Neural-network predictions for materials that may not exist (not calculations).

V3Ir2Pt (space group P4/mmm) by ML-r2SCAN → transverse sound velocity 3.02 km/s
hexagonal TaV<sub>19</sub>Sn<sub>3</sub>As<sub>3</sub>P (space group P-62m) by ML-r2SCAN → transverse sound velocity 3.26 km/s
Ba6RhGe (space group C2/m) by ML-r²SCAN+rVV10 → transverse sound velocity 1.28 km/s
In4H4I3NCl2 (space group P2) by ML-r²SCAN+rVV10 → transverse sound velocity 1.28 km/s
cubic Am<sub>2</sub>Hf<sub>2</sub>O<sub>7</sub> (space group Fd-3m) by ML-r2SCAN → transverse sound velocity 2.96 km/s
monoclinic La<sub>3</sub>Pd<sub>3</sub>Al<sub>8</sub> (space group C2/m) by ML-r2SCAN → transverse sound velocity 2.85 km/s
SrNiHf2N4 (space group Cmcm) by ML-r2SCAN → transverse sound velocity 3.49 km/s
Sr2MgPd4Ga3 (space group P-4m2) by ML-r2SCAN → transverse sound velocity 1.73 km/s